Estimated by a model fitted to DFT

surrogate r2SCAN+rVV10 predicts that a CoSn(0001) [P6/mmm]/Al(100) [Fm-3m] stack has an interfacial work of separation of 3.57 J/m^2.
surrogate r2SCAN+rVV10 gives a PrPt2(110) [Fd-3m]/Th3Sb4(110) [I-43d] stack (remark: this method failed a lab check: work of separation) an interfacial work of separation of 2.33 J/m^2.
surrogate r2SCAN+rVV10 gives a SrHg(100) [Pm-3m]/Zr3O(10-11) [R-3c] stack an interfacial work of separation of 2.13 J/m^2.
surrogate r2SCAN+rVV10 gives a HfRu(110) [Pm-3m]/NdPt2(100) [Fd-3m] stack an interfacial work of separation of 3.66 J/m^2.
surrogate r2SCAN+rVV10 gives a Bi2In4S9(001) [P2_1/m]/Sb2Se3(100) [Pnma] stack an interfacial work of separation of 0.48 J/m^2.
surrogate r2SCAN+rVV10 predicts that a VNi3(001) [I4/mmm]/ZnAs2(100) [P2_1/c] stack (remark: this method failed a lab check: work of separation) has an interfacial work of separation of 2.07 J/m^2.
surrogate r2SCAN+rVV10 predicts that a Ge(111) [Fd-3m]/Sr4P2O(110) [I4/mmm] stack has an interfacial work of separation of 1.11 J/m^2.
surrogate r2SCAN+rVV10 gives 6H SiC(0001)A on Pmc21 InGaN2(100) [wurtzite (11-20)] an interfacial work of separation of 2.88 J/m^2.
surrogate r2SCAN+rVV10 predicts that a TaS3(10-2) [P2_1/m]/ZrTe(11-20) [P-6m2] stack has an interfacial work of separation of 0.8 J/m^2.
surrogate r2SCAN+rVV10 gives a Mo3Ga(100) [Pm-3n]/VP(10-10) [P6_3/mmc] stack an interfacial work of separation of 3.79 J/m^2.
surrogate r2SCAN+rVV10 predicts that a HfH2(101) [I4/mmm]/SrCO3(100) [Pnma] stack (remark: this method failed a lab check: work of separation) has an interfacial work of separation of 0.85 J/m^2.
surrogate r2SCAN+rVV10 gives a RuO2(110) [P4_2/mnm]/CaGa2As2(11-20) [R-3m] stack (remark: this method failed a lab check: work of separation) an interfacial work of separation of 2.22 J/m^2.
surrogate r2SCAN+rVV10 predicts that a DyH2(111) [Fm-3m]/MoO3(100) [Pnma] stack (remark: this method failed a lab check: work of separation) has an interfacial work of separation of 2.4 J/m^2.
surrogate r2SCAN+rVV10 gives a BaNbO3(110) [Pm-3m]/HoHg(110) [Pm-3m] stack an interfacial work of separation of 1.89 J/m^2.
surrogate r2SCAN+rVV10 gives a Fe4N(100) [Pm-3m]/Nb(110) [Im-3m] stack an interfacial work of separation of 4.65 J/m^2.
surrogate r2SCAN+rVV10 predicts that a Na(110) [Im-3m]/Ti(10-10) [P6_3/mmc] stack has an interfacial work of separation of 1.21 J/m^2.
surrogate r2SCAN+rVV10 predicts that a CdSe(110) [F-43m]/Rh2S3(001) [Pbcn] stack has an interfacial work of separation of 0.83 J/m^2.
surrogate r2SCAN+rVV10 gives a Te(10-10) [P3_121]/AgAlTe2(101) [I-42d] stack an interfacial work of separation of 0.33 J/m^2.
surrogate r2SCAN+rVV10 gives a Cu3NbSe4(100) [P-43m]/ZnSe(100) [F-43m] stack an interfacial work of separation of 0.76 J/m^2.
surrogate r2SCAN+rVV10 predicts that an AlInAs2(112) [P-4m2] [zincblende (110)]/KBr(110) [Fm-3m] stack has an interfacial work of separation of 0.29 J/m^2.
surrogate r2SCAN+rVV10 gives a FeCo(110) [Pm-3m]/Cr5B3(001) [I4/mcm] stack an interfacial work of separation of 5.64 J/m^2.
surrogate r2SCAN+rVV10 gives a TiH2(101) [I4/mmm]/Ca3Ti2O7(100) [Cmc2_1] stack (remark: this method failed a lab check: work of separation) an interfacial work of separation of 1.15 J/m^2.
surrogate r2SCAN+rVV10 predicts that a GaSe(0001) [P-6m2]/Al2TiO5(010) [Cmcm] stack has an interfacial work of separation of 0.31 J/m^2.
surrogate r2SCAN+rVV10 predicts that a Cr5B3(101) [I4/mcm]/CdP2(110) [Pna2_1] stack (remark: this method failed a lab check: work of separation) has an interfacial work of separation of 3.14 J/m^2.
surrogate r2SCAN+rVV10 gives a Ni(111) [Fm-3m]/TaNi3(010) [Pmmn] stack an interfacial work of separation of 4.55 J/m^2.
surrogate r2SCAN+rVV10 gives a Cr5B3(001) [I4/mcm]/TaAs(001) [I4_1md] stack an interfacial work of separation of 5.65 J/m^2.
surrogate r2SCAN+rVV10 predicts that Fd-3m C(111) on F-43m BAs(100) has an interfacial work of separation of 4.02 J/m^2.
surrogate r2SCAN+rVV10 gives a NdCd(111) [Pm-3m]/BaO(100) [Fm-3m] stack (remark: this method failed a lab check: work of separation) an interfacial work of separation of 1.04 J/m^2.
surrogate r2SCAN+rVV10 predicts that a Pd(111) [Fm-3m]/LaPb3(100) [Pm-3m] stack has an interfacial work of separation of 3.22 J/m^2.
surrogate r2SCAN+rVV10 predicts that an Au(111) coating on MnP-structured IrSi(011) (remark: this method has passed no lab check, and failed one on pairs that react) has an interfacial work of separation of 2.36 J/m^2.
surrogate r2SCAN+rVV10 gives a HfSi(210) [Pnma]/LaMg3(100) [Fm-3m] stack an interfacial work of separation of 2.12 J/m^2.
surrogate r2SCAN+rVV10 predicts that a Cu(111) coating on ZrO2(001) (tetragonal zirconia type) (remark: this method failed a lab check: a work of adhesion's change between two substrates) has an interfacial work of separation of 0.86 J/m^2.